Machine-learning estimates, not calculations

## cubic SrSe(100)/rhombohedral KLaS2(10-14) junction
ML-r²SCAN+rVV10 results
ideal work of separation: 0.94 J/m2